Surrogate-model predictions

When Pt(111) deposited on Ca2PI(0001) is calculated with surrogate r2SCAN+rVV10 (remark: this method failed a lab check: work of separation), the work of separation is 0.68 J/m².